- La<sub>4</sub>B<sub>8</sub>AtI<sub>3</sub>O<sub>16</sub> [C2]: ML-r2SCAN meta-GGA static dielectric constant ε<sub>0</sub> 10.9
- Ag<sub>3</sub>PS<sub>4</sub> [Pmn2<sub>1</sub>]: ML-r2SCANh static dielectric constant ε<sub>0</sub> 8.9